# ML estimates for known or invented materials (not simulated directly)

ML-HSE gives LiDyNiWO$_6$ [P2$_1$, monoclinic] an index of refraction of 2.07.
ML-HSE06, of the electrons alone, at long wavelengths predicts that GdBi3O6 [P-1] has an index of refraction of 2.22.
ML-HSE gives Cs$_6$GaSb$_3$ [P2$_1$/m, monoclinic] an index of refraction of 2.58.
ML-r²SCAN gives K$_3$AsO$_4$ [Pnma, orthorhombic] an index of refraction of 1.567.
ML-r²SCAN predicts that Sc4N2Se3 [P-421m] has an index of refraction of 2.79.
ML-r2SCAN+U and HSE06 predicts that In$_2$PtO$_4$ [Pnma, orthorhombic] has an index of refraction of 2.30.
ML-HSE predicts that CaMgCoAgF8 [Pm] has an index of refraction of 1.590.
ML-HSE gives BiCu$_3$SnS$_4$ [Cm, monoclinic] an index of refraction of 3.09.
ML-r²SCAN predicts that Be$_4$PoTe$_3$ [R3m, rhombohedral] has an index of refraction of 2.71.
ML-HSE predicts that NdYO$_3$ [P$\bar{1}$, triclinic] has an index of refraction of 1.95.
ML-HSE06, on the structure from r2SCAN, of the electrons alone, at long wavelengths gives Gd$_2$W$_4$O$_{15}$ [P2$_1$/c, monoclinic] an index of refraction of 1.77.
ML-HSE predicts that Ni$_{29}$Ir$_2$O$_{32}$ [Cm, monoclinic] has an index of refraction of 2.30.